ML-HSE06+SOC predicts that the In$_{0.875}$Al$_{0.125}$P/InAs heterojunction on GaAs(110) has a predicted bandgap of In$_{0.875}$Al$_{0.125}$P of 1.63 eV.
ML-HSE06+SOC predicts that the In$_{0.125}$Ga$_{0.875}$Sb/Al$_{0.75}$Ga$_{0.25}$As$_{0.375}$Sb$_{0.625}$ heterojunction on InP(001) has a predicted bandgap of In$_{0.125}$Ga$_{0.875}$Sb of 0.503 eV.
ML-HSE06+SOC gives Si0.0625Ge0.9375/Al0.1875Ga0.8125As0.875P0.125 on GaAs(110) a predicted bandgap of Si$_{0.0625}$Ge$_{0.9375}$ of 0.73 eV.
ML-HSE06+SOC gives the AlSb/In$_{0.3125}$Ga$_{0.6875}$P heterojunction on GaAs(001) a predicted bandgap of AlSb of 0.64 eV.
ML-HSE06+SOC gives the Hg$_{0.375}$Cd$_{0.125}$Mg$_{0.5}$Te/Hg$_{0.125}$Cd$_{0.875}$Se$_{0.0625}$Te$_{0.9375}$ heterojunction on CdTe(110) a predicted bandgap of Hg$_{0.375}$Cd$_{0.125}$Mg$_{0.5}$Te of 1.32 eV.
ML-HSE06+SOC predicts that the Al$_{0.1875}$Ga$_{0.8125}$As/GaP heterojunction on In$_{0.25}$Al$_{0.75}$P(001) has a predicted bandgap of Al$_{0.1875}$Ga$_{0.8125}$As of 1.64 eV.
ML-HSE06+SOC gives the Al$_{0.125}$Ga$_{0.875}$As/GaAs$_{0.9375}$P$_{0.0625}$ heterojunction on GaP(110) a predicted bandgap of Al$_{0.125}$Ga$_{0.875}$As of 1.21 eV.
ML-HSE06+SOC predicts that the In$_{0.125}$Ga$_{0.875}$As/Al$_{0.625}$Ga$_{0.375}$As$_{0.625}$Sb$_{0.375}$ heterojunction on GaAs(001) has a predicted bandgap of In$_{0.125}$Ga$_{0.875}$As of 1.08 eV.
ML-HSE06+SOC gives the GaAs$_{0.8125}$P$_{0.1875}$/In$_{0.25}$Al$_{0.75}$As$_{0.5}$P$_{0.5}$ heterojunction on AlAs$_{0.5}$P$_{0.5}$(001) a predicted bandgap of GaAs$_{0.8125}$P$_{0.1875}$ of 1.62 eV.
ML-HSE06+SOC predicts that the Al$_{0.3125}$Ga$_{0.6875}$As$_{0.3125}$P$_{0.6875}$/Al$_{0.375}$Ga$_{0.625}$P heterojunction on GaP(001) has a predicted bandgap of Al$_{0.3125}$Ga$_{0.6875}$As$_{0.3125}$P$_{0.6875}$ of 1.92 eV.
ML-HSE06+SOC gives the In$_{0.375}$Ga$_{0.625}$As$_{0.75}$P$_{0.25}$/In$_{0.375}$Al$_{0.625}$As$_{0.5625}$P$_{0.4375}$ heterojunction on In$_{0.375}$Ga$_{0.625}$Sb(001) a predicted bandgap of In$_{0.375}$Ga$_{0.625}$As$_{0.75}$P$_{0.25}$ of 0.178 eV.
ML-HSE06+SOC predicts that the Zn$_{0.4375}$Mg$_{0.5625}$Se/InAs$_{0.25}$P$_{0.75}$ heterojunction on InP(001) has a predicted bandgap of Zn$_{0.4375}$Mg$_{0.5625}$Se of 2.82 eV.